Surrogate-model predictions

* Fm-3m Ac(110)/P6/mmm TaB2(10-11) stack: ML-estimated r2SCAN+rVV10 work per unit area to separate the interface into two free surfaces 2.1 J/m²
* Fm-3m ZrO2(110)/I4/mmm KrF2(112) stack: ML-estimated r2SCAN+rVV10 work per unit area to separate the interface into two free surfaces 0.8 J/m²
* Pbam Ru5Si3(010)/I4/mcm Ta2Ni(101) stack: ML-estimated r2SCAN+rVV10 work per unit area to separate the interface into two free surfaces 5.5 J/m²
* Fd-3m YIr2(111)/Pmc2_1 AlGaN2(010) [wurtzite (10-10)] stack: ML-estimated r2SCAN+rVV10 (remark: this method failed a lab check: work of separation) work per unit area to separate the interface into two free surfaces 2.5 J/m²